This document contains no calculations or measurements, only machine-learned estimates of what each named method would give. Some random noise has been added.

Surrogate r2SCAN+rVV10 puts the work of separation (relaxed, with the impurity staying on whichever surface gives the lower energy) for Ag(111) on rutile-type OsO2(101) with 8.2e14 atoms/cm² of B trapped beneath the film (remark: this method has passed no lab check, and failed one on pairs that react) at 0.8 J/m².
Surrogate r2SCAN+rVV10 puts the relaxed separation work for the RuAl(110)-on-rock salt-type VC(001) interface carrying S at 6.5 atoms per nm² (remark: this method has passed no lab check, and failed one on pairs that react) at 0.5 J/m².
The value we adopt for the surrogate r2SCAN work of separation (relaxed, with the impurity staying on whichever surface gives the lower energy) of a layer of Pb(001) on a substrate of N-ended Ti3AlN(001) (antiperovskite structure) with O at a dose of 8.9e14 cm^-2 sandwiched between them (remark: not checked against measurements) is about 0.1 J/m2.
For a film of Ag(111) on B-ended TiB2(0001) (aluminium diboride structure) with 10.8 atoms/nm² of P at the interface (remark: not checked against measurements), the surrogate r2SCAN interfacial work of separation (both surfaces relaxed, impurity retained by the one that binds it more strongly) is 0.9 J/m².
Result for an overlayer of W(110) on aluminium diboride-type ScB2(10-11) with N impurities at 8.4e14 cm⁻² at the buried interface (remark: this method has passed no lab check, and failed one on pairs that react), surrogate r2SCAN+rVV10 level, interfacial work of separation: 3.7 J/m2.
When the TiN(001)/LaAlO3(11-20) (rhombohedral perovskite structure) stack with Cl at a dose of 3.7e14 cm^-2 between the layers (remark: not checked against measurements) is treated with surrogate r2SCAN, the relaxed work of separation (cost per unit area of detaching the film, with the impurity on the more favourable face) is 0.6 J/m².
Question: For the interface between Bi(0001) and PtSi(111) (MnP structure) containing Cl at a dose of 5.3e14 cm^-2 (remark: not checked against measurements), what is the relaxed adhesion energy (work per area to split the interface, minimized over which surface keeps the impurity) in surrogate r2SCAN? Answer: 0.2 J/m².
Q: What is the surrogate r2SCAN+rVV10 relaxed adhesion energy (work per area to split the interface, minimized over which surface keeps the impurity) for a layer of W(110) on a substrate of TiC(001) (rock salt structure) with Cl at a dose of 9.5e14 cm^-2 sandwiched between them (remark: this method has passed no lab check, and failed one on pairs that react)? A: 0.36 J/m2.
With exchange and correlation described by surrogate r2SCAN+rVV10, the impurity-modified work of separation for the Rh(111)/Ti-ended 312 MAX-type Ti3SiC2(0001) stack with N at an areal density of 8.8 nm^-2 between the layers (remark: this method has passed no lab check, and failed one on pairs that react) is about 3.0 J/m2.
Within surrogate r2SCAN, the work of separation after relaxation for Pd(111) in contact with KTaO3(110) (cubic perovskite structure) across an interface containing 11.9 atoms of H per square nanometre (remark: not checked against measurements) comes to about 0.57 J/m².
With surrogate r2SCAN+rVV10, the relaxed work of separation (cost per unit area of detaching the film, with the impurity on the more favourable face) for Fe(110) on Sn-ended Zr2SnC(0001) (211 MAX structure) with Ti at 0.25 monolayer coverage trapped beneath the film (remark: this method has passed no lab check, and failed one on pairs that react) is 2.63 J/m².
